ML estimates (not calculations)

Within an ML model of a dielectric-dependent hybrid+SOC, Sr0.5Pb0.5TiO3/AgTaO3 on NaSbO3(001) (remark: this method failed a lab check) is found to have a conduction band offset of the second layer with respect to the first layer of 0.14 eV. Within ML-HSE, calcium metavanadate in No. 147 is found to have a formation energy of -2.64 eV atom⁻¹. The (22-1) face of Bi8Ga15CrP8 in No. 5 was studied in ML-r2SCAN+rVV10, where its surface energy γ equals 0.74 J/m^2. Ca3Au deposited on GaN(10-10) was studied in ML-r²SCAN, where its interfacial energy σ equals 0.25 J/m^2. AlSb/Al0.9375Ga0.0625Sb on InP(001) was studied in ML-HSE06+SOC (remark: this method failed a lab check), where its valence band offset of the first layer with respect to the second layer equals -0.03 eV. BaZn2Mn2O7 in Imm2 was studied in ML-r²SCAN, where its formation energy equals -2.08 eV atom⁻¹. The (011) face of MnV2Si6 in No. 71 was studied in ML-r²SCAN, where its work function equals 4.70 eV. TlPb4Se5 in I4/mmm was studied in ML-r2SCAN+rVV10, where its predicted E_gap equals 0.00 eV. Within ML-r2SCAN+rVV10, tungsten aluminum yttrium oxynitride glass (Al/(W+Al+Y) = 0.21, Y/(W+Al+Y) = 0.09, N/(N+O) = 0.76) (remark: a learned potential made the glass) is found to have an E-modulus of 142 GPa. Within ML-r2SCAN+rVV10, the Ti3C2Cl2/ML α-In2Se3 (octahedral In down) contact is found to have an unrelaxed separation energy per unit area of 0.25 J/m^2. Within ML-r²SCAN, the (210) face of BT2 in No. 62 (from the bulk band edges) is found to have a valence band maximum below the vacuum level of 6.63 eV. Within ML-HSE, Nb5Sb9Se20 in No. 1 is found to have a predicted E_gap of 0.56 eV.